Approximate values: calculated results with some random noise added.

For the Ru (10-13) GB with V_Ru (loose site), the segregation energy per defect expected from approximate r²SCAN (Ansatz, on a learned potential's structure, mesh ang: 45) is -0.5 eV.
For a system consisting of Sb on Sn's site next to a vacancy of O in rutile SnO2 (P42/mnm), the approximate DFT-r2SCAN transition level ε(3+/+) measured from the VBM is 0.6 eV.
The energy of segregation to the interface from within GaN that approximate DFT-r2SCAN assigns to Bi in place of N at the interface of In0.25Ga0.75N on GaN(0001) (2.85×10¹⁴ per cm²) is about -0.6 eV.
Approximate r²SCAN+rVV10 with HSE06 band edges conduction band offset ΔEc (positive if lower in Pb2ZrTiO6) for NaInSe2(10-14)/Pb2ZrTiO6(110) [perovskite (100)]: -1.1 eV.
Modelling a Σ9(114) grain boundary in Mo with O in hole 1 and O in hole 3 with approximate r²SCAN (VASP, on a learned potential's structure, cutoff ev: 450, mesh ang: 32, semicore: True), one finds that the segregation energy per defect is -2.60 eV.
The approximate DFT-r2SCAN migration barrier Em in the [0 0 1] direction for F migration by the interstitial mechanism in GeO2 (P42/mnm, rutile, charge -1) is about 0.2 eV.
Approximate r²SCAN (VASP, relaxed) puts the bulk-to-site segregation energy for a substitutional sulfur dopant at the amorphous-Ti0.50Si0.50-on-Si contact (wide sample 8, atomic layer 1, Si site 5, neighbouring atoms: 6 Ti and 2 Si) at about -2.21 eV.
The metastable transition level ε(+/0) measured from the VBM for an aluminum-on-yttrium substitution adjacent to a native oxygen interstitial in C-type O3Y2, according to approximate DFT-HSE06, is 1.21 eV.
Using approximate DFT-HSE06, we find that the Eb (neutral defects, > 0 is attractive) for Sn on Si's site next to interstitial Fe in diamond cubic Si (Fd-3m) is about -0.35 eV.
System: Br_{i} diffusion in anatase O2Ti (q = -1); functional: approximate DFT-r2SCAN; migration barrier in the (0 0 1) plane: about 1.1 eV.
If approximate r²SCAN+rVV10 with HSE06 band edges is used for ZrMo2(111) on a Zr2N2S(0001) substrate (remark: this method failed a lab check: a barrier's change between two metals on one substrate), the resulting barrier height ΦBn is about 0.2 eV.
Applied to O_i at the Si0.5Ge0.5/Si(001) heterointerface (areal density 1.69 × 10¹⁴ cm⁻²) (remark: the alloy is an ordered stand-in), approximate DFT-HSE06 gives the energy of segregation to the interface from within Si0.5Ge0.5 as about 0.08 eV.
For crystalline WYC2 on amorphous Al2O3 (remark: a learned potential made the glass; doubtful), approximate r²SCAN with HSE06 band edges gives the barrier height ΦBp as 4.8 eV.
